Output of a DFT surrogate for known or invented materials:

We ran ML-HSE06 on rhombohedral NaLaHf2S6 (R3m, #160) and found that its estimated Eg is 2.22 eV.
We ran ML-HSE06 on tetragonal Sr17CdTcO18 (I4mm, #107) and found that its estimated Eg is 1.93 eV.
We ran ML-HSE06 on CoBiAlO4 (P4122) and found that its estimated Eg is 2.97 eV.
When trigonal Ti2V5P2O19 (P3121, #152) is calculated with ML-HSE06, the estimated Eg is 1.02 eV.
When trigonal NaScTe2 (P-3m1, #164) is calculated with ML-HSE06, the estimated Eg is 1.32 eV.
We ran ML-HSE06 on trigonal Li2HoYSe4 (P-3m1, #164) (remark: 4f levels left out) and found that its estimated Eg is 2.43 eV.
When monoclinic Li3Sc3HfS8 (C2/c, #15) is calculated with ML-HSE06, the estimated Eg is 2.33 eV.
When trigonal GaHfTaO6 (P321, #150) is calculated with ML-HSE06, the estimated Eg is 5.33 eV.
When tetragonal CrO2 (chromium(IV) oxide) (P42/mnm, #136) is calculated with ML-HSE06, the estimated Eg is 0.04 eV.
When Al2Si2O7 (Fd-3m) is calculated with ML-HSE06, the estimated Eg is 6.66 eV.
When monoclinic Ba4Bi2ScTaO12 (P2/m, #10) is calculated with ML-HSE06, the estimated Eg is 1.20 eV.
When CaGa2GeN4 (Cmc21) is calculated with ML-DD-r²SCANH with spin-orbit coupling, the estimated Eg is 3.59 eV.
We ran ML-DD-r²SCANH with spin-orbit coupling on Mg3Ti2O7 (Cmc21) and found that its estimated Eg is 5.29 eV.
When triclinic Er2Ni(SO4)2(SeO3)2 (P-1, #2) is calculated with ML-HSE06 (remark: 4f levels left out), the estimated Eg is 5.44 eV.
When Cd4BeTe5 (I-4) is calculated with ML-HSE06, the estimated Eg is 1.96 eV.
We ran ML-HSE06 on orthorhombic Sc10Mo3OsO24 (Pccm, #49) and found that its estimated Eg is 1.40 eV.
We ran ML-HSE06 on C26H26F2O2Si (C2) and found that its estimated Eg is 4.26 eV.
We ran ML-HSE06 on KTaSO4 (P63) and found that its estimated Eg is 3.67 eV.
When P21C2 (C2/m) is calculated with ML-HSE06, the estimated Eg is 0.64 eV.
When orthorhombic C5H5Cl2N3 (Iba2, #45) is calculated with ML-HSE06, the estimated Eg is 3.93 eV.
We ran ML-HSE06 on K4ZnPdSe4 (Pccm) and found that its estimated Eg is 1.87 eV.
We ran ML-HSE06 on triclinic C10H12Cl2ORe2 (P-1, #2) and found that its estimated Eg is 3.58 eV.
We ran ML-HSE06 on trigonal BaI4 (P31, #144) and found that its estimated Eg is 2.52 eV.
We ran ML-HSE06 on triclinic Ag9Mg3SnSb3Se13 (P1, #1) and found that its estimated Eg is 1.23 eV.
We ran ML-HSE06 on CoTa3O9 (Pnma) and found that its estimated Eg is 3.11 eV.
When monoclinic BaCa5As4 (C2/m, #12) is calculated with ML-HSE06, the estimated Eg is 1.07 eV.
We ran ML-HSE06 on triclinic C20H13BrO5 (P-1, #2) and found that its estimated Eg is 3.18 eV.
We ran ML-HSE06 on Mn10Ir10O41 (I4/mmm) and found that its estimated Eg is 0.00 eV.
When tetragonal Sn2GeO6 (P4/mmm, #123) is calculated with ML-HSE06, the estimated Eg is 2.67 eV.
We ran ML-HSE06 on monoclinic Cs2RbGe2Br7 (C2/m, #12) and found that its estimated Eg is 1.64 eV.
We ran ML-HSE06 on triclinic AlSbSeO3 (P1, #1) and found that its estimated Eg is 2.33 eV.
We ran ML-DD-r²SCANH on orthorhombic LiBiSi2C3 (Cmc21, #36) and found that its estimated Eg is 1.98 eV.